Estimated by a model fitted to DFT

ML-estimated r2SCAN+rVV10 gives monoclinic MgWO4(110) on top of tetragonal Cu2ZnGeS4(103) a work of separation of 0.54 J/m².
ML-estimated r2SCAN+rVV10 predicts that cubic VN(100) on top of tetragonal TiAlN2(001) [rock salt (100)] has a work of separation of 3.84 J/m².